Output of a DFT surrogate (not calculations).

[ML-r²SCAN+rVV10] Tl2PdCl6 in Fm-3m: cohesive energy per atom with spin-orbit coupling (SOC) = 2.70 eV/atom
[ML-DFT (r2SCAN)] TaNb12Pd3 in Pmmm: cohesive energy per atom with spin-orbit coupling (SOC) = 6.16 eV/atom
[ML-DFT (r2SCAN)] BaSc2In2Pd in Pmmn: cohesive energy per atom with spin-orbit coupling (SOC) = 3.78 eV/atom
[ML-DFT (r2SCAN)] Ba2Pt3In4 in P-62m: cohesive energy per atom with spin-orbit coupling (SOC) = 3.89 eV/atom
[ML-DFT (r2SCAN)] AgMnPt in I4mm: cohesive energy per atom with spin-orbit coupling (SOC) = 4.09 eV/atom
[ML-DFT (r2SCAN)] Ba2IrAu3Sn4 in P-4m2: cohesive energy per atom with spin-orbit coupling (SOC) = 3.91 eV/atom
[ML-DFT (r2SCAN)] Ir12Si3Ta in P4/mmm: cohesive energy per atom with spin-orbit coupling (SOC) = 6.68 eV/atom
[ML-DFT (r2SCAN)] Al4Cu3PtSr2 in P-4m2: cohesive energy per atom with spin-orbit coupling (SOC) = 3.88 eV/atom
[ML-DFT (r2SCAN)] CuSb in P63/mmc: cohesive energy per atom with spin-orbit coupling (SOC) = 3.16 eV/atom
[ML-DFT (r2SCAN)] AlCoIrTa in F-43m: cohesive energy per atom with spin-orbit coupling (SOC) = 6.28 eV/atom
[ML-r²SCAN+rVV10] AsAuKS3 in P-3: cohesive energy per atom with spin-orbit coupling (SOC) = 3.35 eV/atom
[ML-DFT (r2SCAN)] Ni2Pt2RuSbSc8 in P1: cohesive energy per atom with spin-orbit coupling (SOC) = 5.07 eV/atom